Estimates, from a fitted model

Each compound, then its ML-estimated highest optical phonon frequency [wavenumbers]
Li2Mn3CuO8 is 662
Si3As4 is 455
MgSbSe3 is 283
Sr2Fe(ClO)2 is 512
SrHo2B3SbO10 is 1279
SiC0.99N0.01 is 884
CsAs7 is 286
Cd2Ge is 144
ZnTe4Au is 180
VGaS4 is 484
Ni0.33Cu0.67O (Fm-3m) is 558
CsHgNi2 is 275
Ho6MnSe4O9 is 615
Ga1.14Fe0.86O3 is 714
V3Au7 is 208
K3BSe3 (P21/c) is 846
NdSnSbO6 is 689
BaAlAsO5 is 995
Zn5As3H is 920
YbMn3HO4 is 1012
NaSrGaF6 is 543
EuCrGeF is 318
NaBrF6 is 598
HTa(GeO3)3 is 1565
TiFeBi0.76Nd0.24PbO6 is 716
Zn2SiH4N4 is 2886
CaMnCr2O8 is 918
Bi2MnWO6 (Fm-3m) is 745
CaIr0.53Pd0.47S3 is 396
AgPbClO0.98S0.02 is 499
Pb0.4Sn0.4Sb0.2S0.92Se0.08 is 284
Sr2TiAlSn2O9F is 885